Surrogate-model predictions

At the estimated HSE level, P on O's site next to interstitial vanadium (V, which isn't a vacancy) in HfO2 (space group Pca21) shows a complex binding energy for P_O⁻ + vanadium_i²⁺ → (P_O–vanadium_i)⁺ (energy released on pairing) of 1.12 eV.

According to ML-estimated r²SCAN, As migration by the interstitial mechanism in SiC (space group P63mc) (4H, charge +1) has a migration barrier of 2.45 eV.

At the ML-estimated HSE level, the chromium–nitrogen complex (Cr_i–N_i) in alpha-quartz silica (space group P3_221) shows a complex binding energy for EF at the VBM (energy released on pairing) of -2.29 eV.

At the ML-HSE level, the chlorine–molybdenum complex (ClN–MoGa) in wurtzite gallium nitride shows a complex binding energy for EF at the CBM (energy released on pairing) of 0.83 eV.

According to ML-HSE, the vacancy–fluorine complex (V_As–F_i) in cubic boron arsenide (space group F-43m) (remark: shallow levels aren't counted) has an acceptor ionization energy (0/-) of 1.39 eV.

At the surrogate HSE level, Br on O's site next to P on O's site in beta-Ga2O3 (space group C2/m) shows a complex binding energy for Br_O⁺ + P_O⁻ → (Br_O–P_O)⁰ (energy released on pairing) of 0.53 eV.

At the ML-HSE level, Be on Al's site next to Mo on Al's site in α-Al2O3 (space group R-3c) (remark: shallow levels aren't counted) shows a donor ionization energy (+/0) of 4.95 eV.

According to estimated HSE, Sb on Be's site next to interstitial H in wurtzite BeO (space group P63mc) (remark: shallow levels aren't counted) has a (2-/4-) defect level below the bottom of the conduction band of 0.21 eV.

At the surrogate HSE level, the aluminum–carbon complex (Al_Zr–C_i) in monoclinic zirconia (space group P2_1/c) (remark: shallow levels aren't counted) shows a (3+/+) defect level below the bottom of the conduction band of 2.19 eV.

At the ML-predicted HSE level, the rhenium–chromium complex (Re_Si–Cr_i) in sinoite (disilicon dinitride oxide) shows a complex binding energy for Re_Si⁺ + Cr_i⁺ → (Re_Si–Cr_i)²⁺ (energy released on pairing) of -0.28 eV.

At the ML-predicted HSE level, the cadmium–oxygen complex (CdAl–ON) in wurtzite aluminum nitride (space group P6_3mc) (remark: shallow levels aren't counted) shows a (0/2-) defect level below the bottom of the conduction band of 0.08 eV.

At the ML-predicted HSE level, interstitial Na next to interstitial Ni in diamond cubic Si (space group Fd-3m) shows a complex binding energy for Na_i⁺ + Ni_i⁰ → (Na_i–Ni_i)⁺ (energy released on pairing) of 0.06 eV.

At the ML-HSE level, the vacancy–chromium complex (V_Ge–Cr_i) in diamond-cubic germanium shows a complex binding energy for neutral defects (energy released on pairing) of 2.91 eV.

According to ML-HSE, the gallium–potassium complex (Ga_As–K_i) in ZB gallium arsenide (remark: shallow levels aren't counted) has an acceptor ionization energy (0/-) of 0.41 eV.

At the ML-HSE level, the magnesium–manganese complex (Mg_C–Mn_i) in C (carbon) (space group Fd-3m) (remark: shallow levels aren't counted) shows an acceptor ionization energy (0/-) of 3.64 eV.

At the ML-predicted HSE level, the nitrogen–titanium complex (NO–TiGe) in quartz-type germanium dioxide (remark: shallow levels aren't counted) shows a (3+/2+) defect level above the top of the valence band of 0.69 eV.

At the ML-HSE level, the beryllium–antimony complex (BeIn–SbIn) in cubic indium oxide shows a complex binding energy for neutral defects (energy released on pairing) of 2.4 eV.

According to ML-estimated HSE, the sulfur–zirconium complex (SO–ZrTi) in anatase titanium dioxide (remark: shallow levels aren't counted) has a (6+/4+) defect level below the bottom of the conduction band of 1.87 eV.

At the ML-estimated HSE level, Ge on Si's site next to S on N's site in β-Si3N4 (space group P63/m) shows a complex binding energy for neutral defects (energy released on pairing) of 0.78 eV.

According to ML-HSE, the boron–bromine complex (BIn–BrO) in InGaZnO4 (IGZO) (space group P2/m) (ordered alloy) has a complex binding energy for neutral defects (energy released on pairing) of 1.01 eV.

According to ML-HSE, the vacancy–nickel complex (V_S–Ni_i) in 2H-molybdenum disulfide has a complex binding energy for EF at the VBM (energy released on pairing) of 0.8 eV.

According to ML-r²SCAN, Sb migration by the interstitial mechanism in ZnSe (space group F-43m) (zinc-blende, charge +1) has a migration barrier of 0.62 eV.

According to ML-HSE, the selenium–strontium complex (SeO–SrLa) in rhombohedral lanthanum aluminate has a complex binding energy for Se_O²⁺ + Sr_La⁻ → (Se_O–Sr_La)⁺ (energy released on pairing) of 0.51 eV.

According to ML-HSE, S on O's site next to S on O's site in cubic Y2O3 (space group Ia-3) (remark: shallow levels aren't counted) has a (4+/2+) defect level above the top of the valence band of 1.31 eV.